Machine-learning estimates, not calculations

Within ML-estimated HSE06, interstitial Co diffusion in BN (P63/mmc) (hexagonal, charge +1) is found to have an activation energy for migration of 0.21 eV. The interstitial W atom with charge 0 in Y2O3 (bixbyite) was studied in surrogate r2SCAN, where its energy barrier for diffusion (excluding formation) equals 1.93 eV. Within ML-estimated r2SCAN, Cd_Si bound to a nearest-neighbour Si vacancy with charge 0 in silicon is found to have a migration barrier of 1.82 eV. Within ML-predicted HSE06, the Cl_O-V_O pair in the -1 charge state in BeO (P63mc) (wurtzite) is found to have a rate-limiting migration barrier of 5.68 eV.